Calculated results with some random noise added

| crystal | symmetry | case | theory | remark | result |
|---|---|---|---|---|---|
| 4H-silicon carbide | - | Mg dopant on a Si site adjacent to a vacant Si site (Mg_Si–Va_Si) | approximate HSE | Mg_Si–v_Si(-3) can rearrange into a lower defect; Mg_Si–v_Si can rearrange into a lower defect; v_Si can rearrange into a lower defect | binding energy (positive if they attract) (Mg_Si(-2) + v_Si(-1) → Mg_Si–v_Si(-3)) -1.39 eV |
| HfO2 | P21/c | Ru migration by the interstitial mechanism, monoclinic, charge +1, unpaired electrons: 1 | approximate r²SCAN | - | migration barrier (within the (1 0 0) plane) 2.82 eV |